Machine-learning estimates, not calculations

Ga2O3 (C2/m), interstitial Pd diffusion, β-phase, triply positive by estimated r²SCAN → migration barrier 0.81 eV
ZnO (P63mc), interstitial Ti diffusion, wurtzite, net charge 0 by ML-estimated HSE06 → migration barrier 1.25 eV
MgO (Fm-3m), interstitial Bi diffusion, rock-salt, triply positive by surrogate HSE06 → migration barrier 2.18 eV
C (Fd-3m), interstitial Zn diffusion, diamond-cubic, net charge 0 by ML-estimated r²SCAN → migration barrier 3.07 eV
Cu2O (Pn-3m), interstitial Ta diffusion, cuprite, net charge +4 by ML-predicted r²SCAN → migration barrier 1.01 eV
ordered Hf0.5Zr0.5O2 (Pc), interstitial Ta diffusion, ordered ferroelectric, triply positive by ML-HSE06 → migration barrier 2.41 eV
SiC (F-43m), vacancy-assisted diffusion of substitutional Mn on C sites, 3C, net charge 0 by ML-estimated HSE06 → migration barrier 5.01 eV
Sc2O3 (Ia-3), vacancy-assisted diffusion of substitutional Y on Sc sites, bixbyite, triply negative by ML-predicted r²SCAN → migration barrier 2.75 eV
ZnSe (F-43m), vacancy-assisted diffusion of substitutional Fe on Zn sites, zinc-blende, singly negative by ML-estimated r²SCAN → migration barrier 1.34 eV
Si (Fd-3m), interstitial Mn diffusion, diamond-cubic, doubly positive by ML-HSE06 → migration barrier 0.76 eV
ZnTe (F-43m), interstitial Pt diffusion, zinc-blende, net charge 0 by estimated r²SCAN → migration barrier 0.62 eV
GaP (F-43m), vacancy-assisted diffusion of substitutional Y on Ga sites, zinc-blende, triply negative by ML-estimated r²SCAN → migration barrier 2.33 eV
HfSiO4 (I41/amd), interstitial Fe diffusion, zircon-type, singly positive by estimated HSE06 → migration barrier 0.51 eV
CaF2 (Fm-3m), interstitial Pd diffusion, fluorite-type, doubly positive by ML-predicted r²SCAN → migration barrier 2.18 eV
Si2N2O (Cmc21), vacancy-assisted diffusion of substitutional C on N sites, orthorhombic, doubly positive by surrogate r²SCAN → migration barrier 3.83 eV
AlN (P63mc), interstitial Mn diffusion, wurtzite, triply positive by ML-r²SCAN → migration barrier 2.22 eV